## Si4H12N6 (space group P21/c)
ML-r2SCAN+rVV10 shifted to the HSE06 gap results
constringence: 46.0

## Na3Ni2Cl7 (space group I4/mmm)
ML-r2SCAN+U shifted to the HSE06 gap results
estimated onset–gap separation (E_onset − E_gap): 0.220 eV

## K3Mg2Zn2SbS8 (space group P-4)
ML-SCAN results
net magnetization: 0.000 μ_B/atom

## LiGaSnWN4 (space group I-4)
ML-r2SCANh results
estimated smallest direct band-gap energy E_g,dir: 2.42 eV